Q: What does ML-r²SCAN give for orthorhombic H3KZn (201) (P212121) (from the bulk band edges)?
A: The ionisation energy is 5.45 eV.

Task: estimate the ML-r2SCAN with HSE06 band edges result for Sb incorporated on the Sn sublattice in orthorhombic Cu2S4SnZn (Pmn21) (remark: further charges may be stable).
Answer: (0/1-) level relative to the valence band maximum 0.90 eV